Approximate values: calculated results with some random noise added.

Applied to an interfacial Se_Ge or Se_Si defect in the Si0.75Ge0.25/Si(001) heterostructure (sheet concentration of 1.69×10¹⁴ atoms/cm²) (remark: the alloy is an ordered stand-in), approximate DFT (r2SCAN) gives the E(Si site, 1st atomic layer of Si) − E(main interface site) as about 0.1 eV.
[approximate hybrid DFT (HSE06)] The pairing energy (neutral defects, energy released on pairing) for an Al dopant on a Si site next to a B dopant on a Si site in Si2N2O (disilicon dinitride oxide) (Cmc21, No. 36) is 0.41 eV.
At the approximate hybrid DFT (HSE06) level, the metastable (-/2-) CTL above the VBM for a Sr dopant on a Hf site next to a Sr dopant on a Hf site in monoclinic hafnium oxide (remark: the host may rearrange around Sr_Hf–Sr_Hf(-2)) is about 1.13 eV.
The table lists the approximate hybrid DFT (HSE06) migration barrier for 3D percolation for Li migration by the interstitial mechanism in BN (F-43m, zinc-blende, charge +1) as about 1.49 eV.
Approximate DFT (r2SCAN) energy of the highest saddle point for an impurity jump for diffusion of Nb-site Ta via Nb vacancies in bcc niobium: about 0.16 eV.
Evaluating the barrier height for holes going from Zn0.9375Mg0.0625S0.9375Te0.0625 to Zn0.9375Mg0.0625Se for Zn0.9375Mg0.0625S0.9375Te0.0625/Zn0.9375Mg0.0625Se on ZnSe(001) with approximate HSE06 + SOC gives -0.39 eV.
Entry for a Be dopant on a B site next to a C dopant on a N site in c-boron nitride: approximate DFT (r2SCAN) acceptor ionization energy (0/-) = 1.0 eV.
